These notes report only estimates from a machine-learned model of what the named methods would give, not calculations or measurements. Some random noise has been added.

Within the surrogate hybrid DFT (HSE06) approximation, the capture energy (drop in energy on adding one neutral interstitial to the neutral cluster) for an extra Cl atom between lattice sites trapped by a vacancy whose nearest neighbours include three Ga in diamond cubic Si (Fd-3m) takes the value 4.7 eV.
The stepwise interstitial binding energy that surrogate hybrid DFT (HSE06) assigns to the defect in α-germanium made by adding Ru at an interstitial site to a vacancy whose nearest neighbours include two Mg (remark: all defects neutral) is about 2.3 eV.
The association energy (positive if bound) for neutral defects obtained with surrogate hybrid DFT (HSE06) for As on Si's site next to Ba on Si's site in zinc-blende SiGe (F-43m, an ordered alloy) is about 1.3 eV.
The binding energy of the complex for neutral pair from neutral constituents (positive if bound) for W on Ge's site next to interstitial Cr in zinc-blende SiGe (F-43m, an ordered alloy), according to surrogate hybrid DFT (HSE06), is 1.89 eV.
Method: surrogate hybrid DFT (HSE06); property: pairing energy (neutral defects, positive = bound); structure: the Sc_{i}–Mg_{Si} center in zinc-blende SiGe (ordered alloy structure); value: about 2.3 eV.
The table lists the surrogate hybrid DFT (HSE06) vacancy-dopant cluster binding energy (amount by which the neutral cluster lies below all its isolated neutral parts) for the vacancy-centred B3V cluster in Si as 2.1 eV.
Surrogate hybrid DFT (HSE06) puts the cluster binding energy (isolated neutral vacancy and dopants minus the neutral cluster) for a dopant-vacancy complex of composition Be2ZnV in germanium at 2.10 eV.
The value we adopt for the surrogate hybrid DFT (HSE06) E_bind for neutral defects (energy released on pairing) of Zn_i–F_i in zinc-blende GeSi (F-43m, no. 216, modeled as an ordered alloy) is 1.3 eV.
For the binding energy (positive if they attract) (between neutral defects) for a defect pair of chromium on the silicon site and hydrogen at an interstitial site (Cr_Si–Hᵢ) in zinc blende Si₀.₅Ge₀.₅ (atomically ordered alloy), the surrogate hybrid DFT (HSE06) value is 2.5 eV.
This section concerns a vacancy with two Si and two Se on neighbouring lattice sites in Ge (germanium), whose total association energy (energy released when the vacancy and all dopants come together, all species neutral) in surrogate hybrid DFT (HSE06) is about 4.21 eV.
What does surrogate hybrid DFT (HSE06) give for the binding energy of the complex (positive means attraction) for neutral pair from neutral constituents of a complex of an interstitial Na atom and an interstitial Nb atom (Na_i–Nb_i) in diamond-cubic Ge (Fd-3m, No. 227)? 0.69 eV.
The total vacancy-dopant binding energy obtained with surrogate hybrid DFT (HSE06) for the vacancy-dopant cluster S3AlV in diamond-cubic Ge (Fd-3m) (remark: all defects neutral) is 6.53 eV.
Checked the surrogate hybrid DFT (HSE06) interstitial trapping energy (energy before capture minus energy after, neutral charge states throughout) for interstitial Co added to a vacancy with three Te on neighbouring lattice sites in diamond-cubic germanium (No. 227) and got about 2.2 eV.
Question: For the N_i-Na_Ge complex in zinc-blende SiGe (#216, chemically ordered alloy), what is the E_b for neutral pair from neutral constituents (> 0 is attractive) in surrogate hybrid DFT (HSE06)? Answer: 3.0 eV.
Surrogate hybrid DFT (HSE06) puts the binding energy (positive if they attract) (between neutral defects) for Cr on Si's site next to Sr on Ge's site in zinc-blende SiGe (F-43m, an ordered alloy) at 2.10 eV.
Surrogate hybrid DFT (HSE06) | the defect in α-Ge made by adding an interstitial Nb atom to a vacancy with four Te on neighbouring lattice sites | interstitial detachment energy (cost of moving the added interstitial far from the cluster, all species neutral) | about 1.1 eV
The surrogate hybrid DFT (HSE06) number for the E$_{bind}$ (energy released on pairing) for neutral pair from neutral constituents of Bi on Ge's site next to Pd on Ge's site in zinc-blende SiGe (F-43m, an ordered alloy) is 1.2 eV.
